Surrogate-model predictions

ML-r2SCAN+rVV10 run on orthorhombic LaBO3 (011) with a tetragonal NbIr (101) overlayer (remark: this method failed a lab check: work of separation) finished: work of separation = 1.82 J/m²
ML-r2SCAN+rVV10 run on cubic CsBr (110) with an orthorhombic MgB4 (101) overlayer finished: work of separation = 0.59 J/m²
ML-r2SCAN+rVV10 run on orthorhombic GdAlO3 (110) with a hexagonal Ta2GaC (0001) overlayer (remark: this method failed a lab check: work of separation) finished: work of separation = 2.13 J/m²
ML-r2SCAN+rVV10 run on Cu (001) on CaO (001) (remark: this method failed a lab check: a work of adhesion's change between two substrates) finished: work of separation = 0.89 J/m²
ML-r2SCAN+rVV10 run on tetragonal AgYTe2 (001) with a cubic CaTe (100) overlayer finished: work of separation = 0.34 J/m²
ML-r2SCAN+rVV10 run on tetragonal ZnSb2O6 (101) with an orthorhombic YSi (111) overlayer (remark: this method failed a lab check: work of separation) finished: work of separation = 3.12 J/m²
ML-r2SCAN+rVV10 run on tetragonal CuAlS2 (110) with a cubic ScPtSb (110) overlayer finished: work of separation = 1 J/m²
ML-r2SCAN+rVV10 run on cubic TaN (100) with an orthorhombic MoGe2 (001) overlayer finished: work of separation = 2.73 J/m²
ML-r2SCAN+rVV10 run on cubic LiZnN (100) with a cubic NiSi2 (111) overlayer (remark: this method failed a lab check: work of separation) finished: work of separation = 1.15 J/m²
ML-r2SCAN+rVV10 run on P63/mmc Zr2InN(10-10) on Fm-3m NiSi2(111) finished: work of separation = 1.9 J/m²
ML-r2SCAN+rVV10 run on cubic Fe3Al (110) with a cubic Nb3Au (110) overlayer finished: work of separation = 4.48 J/m²
ML-r2SCAN+rVV10 run on cubic LuIr2 (111) with a W (110) [Im-3m] overlayer finished: work of separation = 5.42 J/m²
ML-r2SCAN+rVV10 run on cubic Pb (110) with a cubic CuS2 (110) overlayer finished: work of separation = 0.9 J/m²
ML-r2SCAN+rVV10 run on tetragonal Hf2Ge (112) with a cubic NbIr3 (100) overlayer finished: work of separation = 4.96 J/m²
ML-r2SCAN+rVV10 run on Ni (111) on Ti-terminated TiB2 (0001) (remark: this method has passed no lab check, and failed one on pairs that react) finished: work of separation = 5.6 J/m²
ML-r2SCAN+rVV10 run on rhombohedral MoB2 (10-11) with an orthorhombic NiB (010) overlayer finished: work of separation = 3.73 J/m²
ML-r2SCAN+rVV10 run on tetragonal FeGa3 (111) with a hexagonal Ti (0001) overlayer (remark: this method failed a lab check: work of separation) finished: work of separation = 3.77 J/m²
ML-r2SCAN+rVV10 run on hexagonal Mg (10-10) with an orthorhombic Y4C5 (100) overlayer finished: work of separation = 1.04 J/m²
ML-r2SCAN+rVV10 run on P4/mmm NbIr(110) on P63/mmc Tm(10-10) finished: work of separation = 3.83 J/m²
ML-r2SCAN+rVV10 run on Li (110) on VC (001) (remark: this method has passed no lab check, and failed one on pairs that react) finished: work of separation = 2.02 J/m²
ML-r2SCAN+rVV10 run on cubic TiN (100) with a cubic Ta (100) overlayer finished: work of separation = 2.9 J/m²
ML-r2SCAN+rVV10 run on cubic C (100) with a hexagonal NiAs (10-11) overlayer (remark: this method failed a lab check: work of separation) finished: work of separation = 3.61 J/m²
ML-r2SCAN+rVV10 run on cubic PtAs2 (100) with a tetragonal NbGa3 (001) overlayer (remark: this method failed a lab check: work of separation) finished: work of separation = 2.28 J/m²
ML-r2SCAN+rVV10 run on cubic HoRh (111) with a tetragonal SrGa4 (101) overlayer finished: work of separation = 3.05 J/m²
ML-r2SCAN+rVV10 run on monoclinic ScNbO4 (010) with a hexagonal SrPd5 (11-21) overlayer (remark: this method failed a lab check: work of separation) finished: work of separation = 1.2 J/m²
ML-r2SCAN+rVV10 run on hexagonal Ru2B3 (10-10) with an orthorhombic Cr3C2 (001) overlayer finished: work of separation = 5.19 J/m²
ML-r2SCAN+rVV10 run on cubic KZnF3 (100) with an orthorhombic PtGe2 (010) overlayer (remark: this method failed a lab check: work of separation) finished: work of separation = 0.56 J/m²
ML-r2SCAN+rVV10 run on cubic LaPb3 (100) with a tetragonal Ta2Se (001) overlayer finished: work of separation = 0.93 J/m²
ML-r2SCAN+rVV10 run on tetragonal CoSn2 (101) with a hexagonal La (0001) overlayer finished: work of separation = 2.43 J/m²
ML-r2SCAN+rVV10 run on rhombohedral NiS (10-11) with an orthorhombic Ag3Sn (001) overlayer finished: work of separation = 1.39 J/m²
ML-r2SCAN+rVV10 run on tetragonal CaHI (001) with a hexagonal AuSn (10-10) overlayer (remark: this method failed a lab check: work of separation) finished: work of separation = 0.25 J/m²
ML-r2SCAN+rVV10 run on rhombohedral MoS2 (0001) with a hexagonal TiB2 (0001) overlayer (remark: this method failed a lab check: work of separation) finished: work of separation = 3.25 J/m²